A fitted model's guesses (not first-principles results):

niobium [Im-3m, #229], dilute Sn solute by ML-r2SCAN -> heat of solution from its element -0.80 eV
manganese(III) fluoride [P321, #150] by ML-PBEsol+U (remark: without LO-TO splitting) -> highest zone-center phonon 581 cm-1
CoTiSc2O6 [P31m, #157] by ML-r2SCAN+U -> estimated band gap 2.66 eV
MgAg5La2 [I4/mmm] by ML-r2SCAN, from the Fermi surface -> mean plasma frequency 4.07 eV
MoAs2O7 [P2_1, #4] by ML-r2SCAN+U -> electron effective mass 4.2 m_e
NbFeMg [Pmm2, #25] by ML-r2SCAN -> bulk modulus 96 GPa
NaLaSe2(01-18) [R-3m, #166] by an ML model of the study of adsorption in HSE06 (starting from r2SCAN's structures) -> adsorption energy of OH by HSE06 0.82 eV
Nd2Mg15Al2 [C2/m], (10-1) surface by ML-r2SCAN+rVV10 -> surface energy 0.99 J/m2
In0.125Al0.4375Ga0.4375As/InP heterojunction, pseudomorphic on GaAs(110) by ML-HSE06 + SOC (remark: this method failed a lab check) -> electron barrier from the first layer into the second -0.40 eV
Sb(0001) on ZrO2(−111) (baddeleyite structure) by ML-r2SCAN+rVV10 (remark: this method failed a lab check) -> work of separation 0.38 J/m²
NbCo2/AlP(001) Schottky contact by ML-r2SCAN with HSE06 band edges (remark: this method failed a lab check) -> electron barrier 0.68 eV
Be2Si2AsP3 [C2, #5], P-site Ge (Ge(P)) by ML-HSE06 (remark: further charges may be stable) -> transition level above valence band (+1/0) 0.12 eV
PdCoO2(01-12) grown on WLa(110) [Pm-3m], coincidence cell 2 by ML-r2SCAN+rVV10 (remark: this method failed a lab check) -> work of separation 3.15 J/m²
BaSr3F8 [Pm-3m, #221], Sr-site Nd (Nd(Sr)) by ML-r2SCAN with HSE06 band edges (remark: further charges may be stable; 4f levels left out) -> transition level above valence band (+1/0) 7.95 eV
SrCu2ZnB [P4mm, #99] by ML-r2SCAN -> resistivity at 300 K 18.6 μΩ cm
Ag(001)/BaWO4(101) stack by ML-r2SCAN+rVV10 (remark: this method failed a lab check) -> work of separation 0.44 J/m²